Estimated by a model fitted to DFT

crystal, space group, case, method, result
indium gallium zinc oxide, #10, "complex of zirconium replacing indium and a vacancy on the zinc sublattice, ordered alloy structure", ML-estimated hybrid DFT (HSE06), "binding energy Eb ((Zr_In-V_Zn)⁺ from Zr_In⁺ + V_Zn⁰, positive = bound) 0.23 eV"
zinc monoselenide, -, complex of gallium replacing selenium and titanium replacing zinc, ML-estimated hybrid DFT (HSE06), "binding energy Eb ((Ga_Se-Ti_Zn)⁺ from Ga_Se⁰ + Ti_Zn⁺, positive = bound) 1.28 eV"
alpha-Al2O3, R-3c, Si on Al's site next to Si on O's site, estimated hybrid DFT (HSE06), "binding energy Eb ((Si_Al-Si_O)⁻ from Si_Al⁺ + Si_O²⁻, positive = bound) 2.26 eV"
bixbyite In2O3, Ia-3, B on In's site next to Cu on In's site, ML-hybrid DFT (HSE06), "binding energy Eb (n-type limit, EF = Ec, positive = bound) 0.15 eV"
zirconium(IV) silicate, #141, complex of tantalum replacing zirconium and tantalum replacing zirconium, surrogate hybrid DFT (HSE06), "binding energy Eb ((Ta_Zr-Ta_Zr)²⁺ from Ta_Zr⁺ + Ta_Zr⁺, positive = bound) -0.19 eV"
zinc-blende SiGe, F-43m, "B on Ge's site next to Bi on Ge's site, an ordered alloy", estimated hybrid DFT (HSE06), "binding energy Eb (neutral defects, positive = bound) 1.47 eV"
hexagonal La2O3, P-3m1, Be on La's site next to Ge on La's site, ML-estimated hybrid DFT (HSE06), "binding energy Eb ((Be_La-Ge_La)⁴⁻ from Be_La⁻ + Ge_La³⁻, positive = bound) 0.22 eV"
zircon-type hafnium(IV) silicate, -, complex of chlorine replacing oxygen and lanthanum replacing hafnium, estimated hybrid DFT (HSE06), "binding energy Eb ((Cl_O-La_Hf)²⁻ from Cl_O⁻ + La_Hf⁻, positive = bound) 0 eV"
anatase (titanium(IV) oxide), -, complex of sulfur replacing oxygen and interstitial chlorine, surrogate hybrid DFT (HSE06), "binding energy Eb (EF = Ev + Eg/2, positive = bound) 0 eV"
m-hafnium dioxide, -, complex of niobium replacing hafnium and interstitial copper, surrogate hybrid DFT (HSE06), "binding energy Eb ((Nb_Hf-Cu_i)³⁺ from Nb_Hf⁺ + Cu_i²⁺, positive = bound) -0.32 eV"
β-trisilicon tetranitride, -, complex of scandium replacing silicon and yttrium replacing silicon, estimated hybrid DFT (HSE06), "binding energy Eb ((Sc_Si-Y_Si)⁻ from Sc_Si⁻ + Y_Si⁰, positive = bound) 0.18 eV"
elemental silicon, -, complex of aluminum at a substitutional site and gold at a substitutional site, ML-predicted hybrid DFT (HSE06), "binding energy Eb (EF = Ev + Eg/2, positive = bound) 0.76 eV"
α-quartz silicon(IV) oxide, #154, complex of niobium replacing silicon and interstitial hydrogen, ML-hybrid DFT (HSE06), "binding energy Eb ((Nb_Si-H_i)⁰ from Nb_Si⁰ + H_i⁰, positive = bound) 2.48 eV"
4H-carborundum, #186, complex of chlorine replacing carbon and selenium replacing carbon, estimated hybrid DFT (HSE06), "binding energy Eb (n-type limit, EF = Ec, positive = bound) 0.46 eV"
wurtzite ZnO, P63mc, vacancy of O next to interstitial Cl, ML-predicted hybrid DFT (HSE06), "binding energy Eb ((V_O-Cl_i)³⁺ from V_O²⁺ + Cl_i⁺, positive = bound) -0.63 eV"
gallium(III) antimonide, -, complex of scandium replacing gallium and interstitial lithium, ML-hybrid DFT (HSE06), "binding energy Eb ((Sc_Ga-Li_i)⁺ from Sc_Ga⁰ + Li_i⁺, positive = bound) 0.09 eV"
2H-MoS2, P63/mmc, I on S's site next to interstitial Li, ML-estimated hybrid DFT (HSE06), "binding energy Eb (n-type limit, EF = Ec, positive = bound) -0.43 eV"
zinc-blende GaAs, F-43m, Be on Ga's site next to P on Ga's site, estimated hybrid DFT (HSE06), "binding energy Eb ((Be_Ga-P_Ga)⁰ from Be_Ga⁻ + P_Ga⁺, positive = bound) 0.31 eV"
CaF2, Fm-3m, Sc on Ca's site next to interstitial C, estimated hybrid DFT (HSE06), "binding energy Eb (neutral defects, positive = bound) 3.26 eV"
germanium, -, complex of interstitial iron and interstitial vanadium, ML-estimated hybrid DFT (HSE06), "binding energy Eb (p-type limit, EF = Ev, positive = bound) 0.04 eV"
cubic scandium(III) oxide, #206, complex of indium replacing scandium and selenium replacing oxygen, estimated hybrid DFT (HSE06), "binding energy Eb ((In_Sc-Se_O)⁰ from In_Sc⁰ + Se_O⁰, positive = bound) 0.39 eV"
m-zirconium oxide, -, complex of phosphorus replacing zirconium and tungsten replacing zirconium, ML-estimated hybrid DFT (HSE06), "binding energy Eb ((P_Zr-W_Zr)⁻ from P_Zr⁻ + W_Zr⁰, positive = bound) 0.26 eV"
indium monophosphide, -, complex of chlorine replacing phosphorus and interstitial chlorine, surrogate hybrid DFT (HSE06), "binding energy Eb (EF = Ev + Eg/2, positive = bound) 1.02 eV"
rutile SnO2, P42/mnm, Ca on Sn's site next to interstitial F, estimated hybrid DFT (HSE06), "binding energy Eb ((Ca_Sn-F_i)⁺ from Ca_Sn⁰ + F_i⁺, positive = bound) 1.38 eV"